Estimates, from a fitted model

Columns: ML-estimated second-order elastic constant C44 [gigapascals]; ML-estimated bulk modulus [GPa]; ML-estimated volume per atom [Å³]; ML-estimated Young's modulus [GPa]
Tm2O2TiBr2: 20, 46.7, 19.67, 74
Zr2Sb: 37, 104, 22.2, 111
Cr2.95Fe0.05Si: 140, 179, 11.78, 346
LaFe6SbHf5: 59, 127, 17.18, 167
Nb0.8Mo0.2: 30, 187, 17.41, 120
HoNi2S2Ir: 55, 140, 15.58, 146
TiZr2: 35, 92, 21.4, 95
ZnPd3: 80, 166, 14.46, 140
RbCl0.2Br0.8: 4.4, 14.7, 39.8, 17.2
Cu3Si: 63, 145, 11.92, 167
N0.4As0.6: 26, 39.2, 17.69, 75
Gd3TaFe8: 60, 125, 15.83, 148
Zr0.99Cu0.01O2 (P42/nmc, No. 137): 36, 182, 11.19, 203
Sr3Ag2PtBr3F9: 18, 48.5, 17.98, 46.0